Surrogate-model predictions

We ran surrogate HSE06 on the Be_Al-F_O complex in sapphire (Al2O3) and found that its binding energy (positive if they attract) (Be_Al(-1) + F_O(+1) → Be_Al–F_O(0)) is 1.02 eV.
When N substituting for Se with Si at a site normally held by Se as its nearest neighbour in 2H-WSe2 [P63/mmc] is calculated with ML-predicted HSE06, the binding energy (positive if they attract) (N_Se(-1) + Si_Se(-2) → N_Se–Si_Se(-3)) is -0.42 eV.
We ran surrogate HSE06 on F on the O site beside B at a Ge site in quartz-type GeO2 and found that its binding energy evaluated at mid-gap is 2.16 eV.
When the Li_Al-K_i pair in wurtzite AlN is calculated with ML-estimated HSE06, the energy lowering upon pairing, Li_Al(-1) + K_i(+1) → Li_Al–K_i(0) is 1.4 eV.
We ran surrogate HSE06 on the nearest-neighbour configuration of a single La atom replacing Zr and substitutional Na on the Zr site in Hf0.5Zr0.5O2 in hafnia's polar orthorhombic form, with Hf and Zr in alternate (001) planes and found that its equilibrium binding energy at the host's own trapped hole's level is 0.58 eV.
We ran ML-estimated HSE06 on the P_O-Sr_Ga complex in beta-Ga2O3 [C2/m] and found that its binding energy for E_F pinned at mid-gap is 1.17 eV.
When cadmium replacing a zinc atom paired with a Mg_Zn substitution in sphalerite (ZnS) is calculated with surrogate HSE06, the neutral complex dissociation energy is 0.07 eV.
We ran ML-predicted HSE06 on the Mn-on-Ge substitution adjacent to substitutional In on the Ge site in germanium and found that its binding energy of the complex formed via In_Ge(-1) + Mn_Ge(0) → In_Ge–Mn_Ge(-1) is 0.24 eV.
We ran ML-predicted HSE06 on the Be interstitial in the first coordination shell of the Ni_i defect in 4H-SiC and found that its complex binding energy, Be_i(0) + Ni_i(0) → Be_i–Ni_i(0) is 0.74 eV.
When W on Hf's site next to interstitial Na in monoclinic HfO2 is calculated with ML-estimated HSE06, the energy lowering upon pairing, W_Hf(+1) + Na_i(+1) → W_Hf–Na_i(+2) is -0.04 eV.
When P on the Zn sublattice with S at a site normally held by O as its nearest neighbour in wurtzite ZnO [P63mc] is calculated with estimated HSE06, the neutral-state association energy is 0.29 eV.
When the C_i-F_i complex in wurtzite GaN [P63mc] is calculated with ML-estimated HSE06, the stabilization energy of the pair in C_i(+1) + F_i(-1) → C_i–F_i(0) is 1.53 eV.